Estimated by a model fitted to DFT

With ML-r2SCAN+rVV10, we obtain for VH2(111) (Fm-3m)/MoGe2(101) (Pnma) a work of separation per unit area of 2.15 J/m².